* hexagonal MoTe<sub>2</sub>(0001)/AlInN<sub>2</sub>(100) [wurtzite (11-20)]: ML-r2SCAN+rVV10 with HSE06 band edges conduction offset (film less substrate) -0.80 eV
* GaAs(110)/ZnMoN<sub>2</sub>(10-12) [P6<sub>3</sub>/mmc]: ML-r2SCAN+rVV10 with HSE06 band edges conduction offset (film less substrate) -0.28 eV
* In<sub>6</sub>WO<sub>12</sub>(11-20)/trigonal SiO<sub>2</sub>(01-11), coincidence cell 2: ML-r2SCAN+rVV10 with HSE06 band edges conduction offset (film less substrate) -3.05 eV
* R-3 CaMgC2O6(10-14) on P-3m1 SnSe2(0001): ML-r2SCAN+rVV10 with HSE06 band edges conduction offset (film less substrate) 4.41 eV